Provenance: each value below was estimated by a machine-learned model emulating the named method, and none was calculated or measured. Some random noise has been added.

For a system consisting of interstitial B sitting between the CaSi film and the Si(110) surface (remark: an idealized interface), the surrogate r2SCAN interfacial segregation energy is -1.4 eV.
Checked the surrogate r2SCAN segregation energy (minimum dopant energy over interface sites minus its energy within the semiconductor) for Sb occupying one Si site at the interface of W (bcc) on Si(110) (remark: an idealized interface) and got -0.92 eV.
For Te on the Si sublattice located at the Si(001)/Li (bcc) boundary (remark: an idealized interface), the segregation energy (final minus initial energy as the dopant leaves the semiconductor interior for the best interface site) expected from surrogate r2SCAN is about -4.4 eV.
Within surrogate r2SCAN, the best-site segregation energy (interface minus semiconductor interior) for an interstitial S atom located at the Si(111)/TaNi2 boundary (remark: an idealized interface) comes to -1.2 eV.
Here the interface segregation energy for the Mg/Si(111) heterointerface hosting the Zn-on-Si substitution (remark: an idealized interface) is given by surrogate r2SCAN as about -1.97 eV.
For reference, the surrogate r2SCAN dopant segregation energy for S at a site normally held by Si at the interface of Si(001) with an overlayer of YH2 (remark: an idealized interface) is about -3.26 eV.
The surrogate r2SCAN result for the segregation energy (dopant energy at the best interface site minus that inside the semiconductor) of substitutional C at the interface of Si(001) with an overlayer of Li (bcc) (remark: an idealized interface) is about -0.8 eV.
Estimated segregation energy (negative when the best interface site is more stable than a site inside the semiconductor) for substitutional Se on the Si site at the interface between CaBi2 (relaxed from COD 7226121) and SiGe(001) (remark: an idealized interface) (surrogate r2SCAN): -2.5 eV.
Here the segregation energy per dopant atom for the Mo/Ge(001) heterointerface hosting the Ga-on-Ge substitution (remark: an idealized interface) is given by surrogate r2SCAN as -0.61 eV.
